ML estimates (not first-principles results).

formula  space group  theory  elastic constant (C33) [GPa]
SrYN  P4/nmm  ML-r2SCAN  75
Y2ThNb2AgRh2  P3m1  ML-r2SCAN  148
MoIn3Al2  P4/mmm  ML-r2SCAN  136
Ba8Sc2Zn2In2Pd  Immm  ML-r2SCAN  36
AlIn24Si3Rh5Au15  Cmmm  ML-r2SCAN  127
SrLu2F8  C2/m  ML-r2SCAN  169
SrCa3S4  P4/mmm  ML-r2SCAN+rVV10  133
CuAuTi2S4  P-3m1  ML-r2SCAN  300